Estimates from a network trained on simulations for materials that may not exist (not first-principles results):

[ML-r²SCAN+rVV10] Cu2F2O4Sr3 in I4/mmm, No. 139: predicted direct band gap deformation potential ∂Eg,dir/∂ln V = -1.00 eV
[ML-DFT (r2SCAN)] Al4La2Mo11Ni4Ta5 in Cm, No. 8: interband imaginary permittivity ε″ at 3 eV = 21.3
[ML-r²SCAN shifted to the HSE06 gap] TlIr(PO4)2 in C2/m: direct optical absorption coefficient α at λ = 589 nm = 26.0 per μm
[ML-DFT (r2SCAN)] Ca2Sn in C2/m, No. 12: ε″(633 nm) = 18.0
[ML-r²SCAN+rVV10 shifted to the HSE06 gap] CdIn2S4 in R3m: ideal solar cell efficiency for a 0.5 μm thick absorber with direct absorption only = 23.5 %
[ML-DFT (r2SCAN)] Ir9Re2Ru in P4/mmm, No. 123: cohesive energy including spin-orbit coupling = 6.65 eV/atom
[ML-DFT (r2SCAN)] AgAuLa2Zn4 in Amm2, No. 38: elastic constant C11 = 103 GPa
[ML-DFT (r2SCAN)] FeNi8Ti2 in C2/m, No. 12: energy of formation including the spin-orbit interaction = -0.28 eV/atom